According to ML-r²SCAN with HSE06 band edges, GdSi on O-terminated diamond(001) (remark: this method failed a lab check; 4f levels left out) has an electron barrier of 3.13 eV. At the ML-r²SCAN with HSE06 band edges level, the Hf4CuSi4–6H-SiC(0001) interface (remark: this method failed a lab check) shows an electron barrier of 0.74 eV. According to ML-r²SCAN with HSE06 band edges, the zirconium carbide–silicon(111) interface (remark: this method failed a lab check) has an electron barrier of 0.34 eV. According to ML-r²SCAN with HSE06 band edges, the TiRu–silicon(111) interface, with Pd segregated at the interface (remark: this method failed a lab check) has an electron barrier of 0.51 eV. According to ML-r²SCAN with HSE06 band edges, Rh2Sn on β-Ga2O3(001) (remark: this method failed a lab check) has an electron barrier of 1.06 eV. According to ML-r²SCAN with HSE06 band edges, the RhGa–Cd2SeTe(110) interface (remark: this method failed a lab check) has an electron barrier of -0.03 eV. According to ML-r²SCAN with HSE06 band edges, the LaIr5–silicon(001) interface, with H segregated at the interface (remark: this method failed a lab check) has an electron barrier of 0.51 eV. At the ML-r²SCAN with HSE06 band edges level, the TaPd2–InGaAs2(001) interface (remark: this method failed a lab check) shows an electron barrier of -0.01 eV. At the ML-r²SCAN with HSE06 band edges level, the NiZn–diamond(111) interface (remark: this method failed a lab check) shows an electron barrier of 4.27 eV. At the ML-r²SCAN with HSE06 band edges level, the nickel monoaluminide–4H-SiC(0001) interface (remark: this method failed a lab check) shows an electron barrier of 1.30 eV. According to ML-r²SCAN with HSE06 band edges, the LaPd3–α-Ga2O3(0001) interface (remark: this method failed a lab check) has an electron barrier of 0.56 eV. At the ML-r²SCAN with HSE06 band edges level, the dicobalt silicide–silicon(111) interface, with Pt segregated at the interface (remark: this method failed a lab check) shows an electron barrier of 0.62 eV.